Estimated by a model fitted to DFT

Task: estimate the surrogate hybrid DFT (HSE06) result for a C dopant on a Si site complexed with a B dopant on a Si site in β-silicon nitride (P63/m).
Answer: binding energy of the complex (neutral pair from neutral constituents, energy cost of separating the pair) 0.92 eV

Q: What does estimated hybrid DFT (HSE06) give for O in an interstitial position complexed with a Mo dopant on a Ga site in gallium arsenide (remark: shallow levels aren't counted)?
A: The (0/1+) thermodynamic transition level above the valence band edge is 0.76 eV.